ML-DFT-HSE06 gives interstitial O in MgIrO3 in R3c (remark: further charges may be stable) a transition level above valence band (+1/0) of 0.3 eV.

ML-DFT-r2SCAN gives the GdB2/3C-SiC(001) interface an interface energy of 1.9 J/m².

ML-r2SCAN+U predicts that GaTiAsO6 in P-31c, no. 163 (remark: without LO-TO splitting) has a top optical phonon of 767 cm⁻¹.

ML-r2SCAN+rVV10 with HSE06 band edges gives a TeO2(110)/BAsO4(100) heterostructure a valence offset (film less substrate) of 4.6 eV.

ML-HSE06 + SOC predicts that the In0.1875Ga0.8125As0.5625P0.4375–In0.4375Al0.5625As0.4375P0.5625 heterointerface on a (001) Si0.6875Ge0.3125 substrate (remark: this method failed a lab check) has an electron barrier from the first layer into the second of 0.0 eV.

an ML model of a dielectric-dependent hybrid + SOC predicts that the β-Al0.5Ga1.5O3–β-Al0.5In0.25Ga1.25O3 heterointerface on a (010) β-Al0.75Ga1.25O3 substrate (remark: this method failed a lab check) has an electron barrier from the first layer into the second of -0.3 eV.

ML-DFT-r2SCAN predicts that the neutral Vac_O defect in Ra2NiSb2O8 in C2/c, no. 15 (μ_O at the O-rich limit) has a defect formation energy of 2.8 eV.

ML-r2SCAN+rVV10 gives amorphous Li8Sb30Te62 (remark: a learned potential made the glass) a Young's modulus of 22 GPa.

ML-DFT-r2SCAN predicts that crystalline W3Mg on amorphous HfO2 (remark: a learned potential made the glass; this method failed a lab check) has an effective work function of 3.8 eV.

ML-r2SCAN+rVV10 predicts that amorphous Sn50Li26Te24 (remark: a learned potential made the glass) has a Young's modulus of 38 GPa.

ML-DFT-r2SCAN gives silver(II) fluoride in Cmce, no. 64 a predicted band gap of 0.7 eV.

ML-DFT-r2SCAN predicts that Rb2Li14Zr3O14 in Immm, no. 71 (absolute temperature 300 K) has an isotopically pure lattice thermal conductivity of 3.0 W/(m K).

ML-DFT-r2SCAN gives Zr3Ni3C in Fd-3m, no. 227 a predicted band gap of 0.0 eV.

an ML model of a dielectric-dependent hybrid + SOC gives the LaScO3–KTaO3 heterointerface on a (001) BaTiO3 substrate (remark: this method failed a lab check) a hole barrier from the first layer into the second of 0.1 eV.

ML-r2SCAN with hybrid band edges gives the amorphous Y0.6Ge0.4O1.7/single-layer WS2 heterojunction (remark: a learned potential made the glass; this method failed a lab check) an electron barrier of 1.9 eV.

an ML model of the study of adsorption in HSE06+D4 (starting from r2SCAN's structures) predicts that Chevrel-phase Li2Mo3S4(10-11) surface has an adsorption energy of S by HSE06+D4 of -0.3 eV.